Estimated by a model fitted to DFT

With ML-predicted r²SCAN+rVV10, we obtain for a film of Nb<sub>5</sub>Se<sub>4</sub> (100) [I4/m] on InBi (001) [P4/nmm] a work of separation of 0.37 J/m². With ML-predicted r²SCAN+rVV10, we obtain for Ir(111) on KCl(110) (rock salt structure) (remark: this method failed a lab check: a work of adhesion's change between two substrates) a work of separation of 0.55 J/m². With ML-predicted r²SCAN+rVV10, we obtain for P63/mmc NiAs(10-10) on Fm-3m BaF2(110) (remark: this method failed a lab check: work of separation) a work of separation of 0.25 J/m². With ML-predicted r²SCAN+rVV10, we obtain for Pm-3m ScPd3(100) on Pnma ZrPtGe(001) a work of separation of 3.37 J/m². Calculations on P6/mmm NdGa2(10-12) on I41/amd Mo2N(001) with ML-predicted r²SCAN+rVV10 yield a work of separation of 2.72 J/m². With ML-predicted r²SCAN+rVV10, we obtain for a film of Nb<sub>3</sub>B<sub>2</sub> (111) [P4/mbm] on MgF<sub>2</sub> (101) [P4<sub>2</sub>/mnm] (remark: this method failed a lab check: work of separation) a work of separation of 1.38 J/m². Calculations on a film of Ag (111) [Fm-3m] on ZrO<sub>2</sub> (100) [Pca2<sub>1</sub>] with ML-predicted r²SCAN+rVV10 (remark: this method failed a lab check: work of separation) yield a work of separation of 0.7 J/m². With ML-predicted r²SCAN+rVV10, we obtain for a film of NaBr (110) [Fm-3m] on ZrO<sub>2</sub> (110) [Fm-3m] a work of separation of 0.51 J/m². With ML-predicted r²SCAN+rVV10, we obtain for Pmmn CuTe(001) on Im-3m Na(110) a work of separation of 0.88 J/m². Calculations on Fm-3m NbN(100) on P-3m1 Sb2Te(0001) with ML-predicted r²SCAN+rVV10 yield a work of separation of 0.82 J/m². With ML-predicted r²SCAN+rVV10, we obtain for Fd-3m LaRh2(110) on Fm-3m Pt(110) a work of separation of 4.87 J/m². With ML-predicted r²SCAN+rVV10, we obtain for a film of YRh<sub>2</sub> (110) [Fd-3m] on Li (110) [Im-3m] a work of separation of 2.36 J/m². With ML-predicted r²SCAN+rVV10, we obtain for I4/mcm CuAl2(101) on P4/mbm RbAlF4(100) (remark: this method failed a lab check: work of separation) a work of separation of 0.49 J/m². Calculations on W-terminated W<sub>2</sub>B (001) (CuAl2 structure) with a Co (0001) overlayer with ML-predicted r²SCAN+rVV10 (remark: this method has passed no lab check, and failed one on pairs that react) yield a work of separation of 5.61 J/m². With ML-predicted r²SCAN+rVV10, we obtain for SnO<sub>2</sub> (101) (rutile structure) with a Fe (110) overlayer (remark: this method failed a lab check: a work of adhesion's change between two substrates) a work of separation of 2.9 J/m². With ML-predicted r²SCAN+rVV10, we obtain for a film of Sb<sub>2</sub>Te (0001) [P-3m1] on IrO<sub>2</sub> (101) [P4<sub>2</sub>/mnm] a work of separation of 1.06 J/m².